Machine-learning estimates for real and hypothetical materials (not simulated directly)

Task: estimate the ML model of the study of adsorption in HSE06+D4 (starting from r2SCAN+rVV10's structures) result for the (001) surface of Y3Ge7 [Cmmm].
Answer: HSE06-D4 adsorption energy of CO -0.89 eV

Q: What does ML-RPBE give for the (010) surface of Cu2FeGeTe2S2 [Pmn21]?
A: The ΔE_ads(CO) at the RPBE level is -0.44 eV.

Task: estimate the ML-DFT (r2SCAN) result for a (0001) slab of Mg30Al3Cu2Sn5 [P3].
Answer: oxygen adsorption energy calculated with the r²SCAN functional -1.95 eV

Task: estimate the ML model of the study of adsorption in HSE06 (starting from r2SCAN's structures) result for the (100) surface of V2Se [Pnnm].
Answer: hydrogen adsorption energy calculated with the HSE06 hybrid functional -1.04 eV

Q: What does an ML model of the study of adsorption in HSE06+D4 (starting from r2SCAN+rVV10's structures) give for a (001) slab of Cu2MgTiS4 [I-42m]?
A: The HSE06-D4 adsorption energy of CO is -0.56 eV.

Task: estimate the ML model of the study of adsorption in HSE06+D4 (starting from r2SCAN's structures) result for the (01-1) surface of W13Se2 [P-1].
Answer: ΔE_ads of S (HSE06-D4) -2.27 eV

Task: estimate the ML-DFT (r2SCAN) result for a (11-1) slab of Co6O7 [P-1].
Answer: oxygen adsorption energy calculated with the r²SCAN functional 2.25 eV

Task: estimate the ML-RPBE result for a (110) slab of L21 ScPt2In.
Answer: ΔE_ads(OOH) at the RPBE level 2.78 eV